ML estimates (not first-principles results).

formula  symmetry  functional  estimated E_g [eV]
Sr2Pd6BiAs  I4/mmm  ML-DFT (r2SCAN)  0.00
CaTa6O16  Cm  ML-r2SCANh  4.33